Estimated by a model fitted to DFT

According to estimated r2SCAN, Pt on interstitial sites in charge state 0 in ZnTe (zinc-blende) has a long-range migration barrier of 0.63 eV. At the ML-estimated HSE06 level, a nearest-neighbor pair of a Lu_Al substitution and Ba substituting for Al in θ-Al2O3 shows a binding energy (positive if they attract) (Ba_Al(+1) + Lu_Al(0) → Ba_Al–Lu_Al(+1)) of 0.32 eV. At the ML-estimated HSE06 level, the Hf_Ga-La_Ga pair in β-Ga2O3 shows a charge-neutral pair binding energy of 0.1 eV. At the surrogate HSE06 level, a single Sc atom replacing Zn with Y at a site normally held by Zn as its nearest neighbour in zinc-blende ZnSe shows a binding energy of the complex formed via Sc_Zn(+1) + Y_Zn(+1) → Sc_Zn–Y_Zn(+2) of -0.28 eV.